Cu₂WSe₄ (I4̄2m, tetragonal)
functional: ML-HSE
electronic permittivity: 6.80

CrCaYBiO6 (P-1)
functional: ML-r²SCAN
electronic permittivity by r2SCAN: 6.35

Mg2NiO3 (P63/mmc)
functional: ML-r2SCAN+U
electronic permittivity: 3.70

Bi₄WMoO₁₂ (P2₁, monoclinic)
functional: ML-r²SCAN
electronic permittivity by r2SCAN: 5.40

Nb₃Cu₃Ge₂Te₁₂Au₄ (P1̄, triclinic)
functional: ML-r²SCAN
electronic permittivity: 14.6

TiMn₅CdSnO₁₂ (R3̄, rhombohedral)
functional: ML-r²SCAN
electronic permittivity by r2SCAN: 6.86

β-SnB₄O₇
functional: ML-PBEsol+U
electronic permittivity: 3.99

NaLi₇Cr₂Pb₂O₁₂ (P4/mmm, tetragonal)
functional: ML-HSE
electronic permittivity: 3.88